Estimates for ideal, clean interfaces

Ba3As2O8 (01-12) deposited on AlGaAs2 (112) [zincblende (110)] | ML-predicted r2SCAN+rVV10 | work of separation (WoS): 1.1 J m⁻²
Ti2AlN (0001) deposited on Ta3AlC2 (0001) | ML-predicted r2SCAN+rVV10 | work of separation (WoS): 5.8 J m⁻²